A fitted model's guesses for real and hypothetical materials.

Calculations on the Os(0001)–V2C(110) (ζ-Fe2N type) interface with ML-r2SCAN+rVV10 (remark: this method failed a lab check) yield a work of interfacial separation per unit area of 4.9 J m-2.
With ML-r2SCAN+rVV10, we obtain for the CuPd(110)–TaN-terminated Ta2N(10−11) (ε-Fe2N type) interface (remark: this method failed a lab check) a work of interfacial separation per unit area of 3.0 J m-2.
With ML-r2SCAN+rVV10, we obtain for Sb(0001) on TiO2(110) (brookite structure) (remark: this method failed a lab check) a work of interfacial separation per unit area of 0.3 J m-2.
With ML-r2SCAN+rVV10, we obtain for AgMg(110) on PbWO4(101) (scheelite structure) (remark: this method failed a lab check) a work of interfacial separation per unit area of 0.7 J m-2.
With ML-r2SCAN+rVV10, we obtain for the Ir(001)–Ti2N(111) (anti-rutile type) interface (remark: this method failed a lab check) a work of interfacial separation per unit area of 5.0 J m-2.
Calculations on the Au(111)–NaF(001) (rock salt type) interface with ML-r2SCAN+rVV10 (remark: this method failed a lab check) yield a work of interfacial separation per unit area of 0.4 J m-2.
With ML-r2SCAN+rVV10, we obtain for the Cd(0001)–TaC(110) (rock salt type) interface (remark: this method failed a lab check) a work of interfacial separation per unit area of 2.3 J m-2.
With ML-r2SCAN+rVV10, we obtain for the La(111)–B-terminated ZrB2(0001) (aluminium diboride type) interface (remark: this method failed a lab check) a work of interfacial separation per unit area of 4.7 J m-2.
With ML-r2SCAN+rVV10, we obtain for the In(101)–MgWO4(010) (wolframite type) interface (remark: this method failed a lab check) a work of interfacial separation per unit area of 0.4 J m-2.
Calculations on the AgMg(110)–SrHfO3(001) (orthorhombic perovskite type) interface with ML-r2SCAN+rVV10 (remark: this method failed a lab check) yield a work of interfacial separation per unit area of 1.2 J m-2.
With ML-r2SCAN+rVV10, we obtain for the W(110)–GaN(10−10) (wurtzite type) interface (remark: this method failed a lab check) a work of interfacial separation per unit area of 3.0 J m-2.
Calculations on the Ag(001)–SiO2(111) (α-cristobalite structure) interface with ML-r2SCAN+rVV10 (remark: this method failed a lab check) yield a work of interfacial separation per unit area of 0.6 J m-2.